Machine-learning estimates, not calculations

[ML-estimated HSE06] monoclinic HfO2 in P21/c, Si on Hf's site next to interstitial Na: binding energy (positive if they attract) (Si_Hf(-2) + Na_i(+1) → Si_Hf–Na_i(-1)) = 1.35 eV
[estimated HSE06] α-Al2O3 in R-3c, Mg on Al's site next to interstitial vanadium (V, which isn't a vacancy): binding energy (positive if they attract) (Mg_Al(-1) + vanadium_i(+2) → Mg_Al–vanadium_i(+1)) = 1.14 eV
[ML-HSE06] GaN (gallium nitride), H_i-O_i associate: binding energy (positive if they attract) (H_i(+1) + O_i(-2) → H_i–O_i(-1)) = 2.1 eV
[ML-estimated HSE06] beta-gallium(III) oxide in C2/m, Ag_Ga-Ga_i associate: binding energy (positive if they attract) (between neutral defects) = 7.08 eV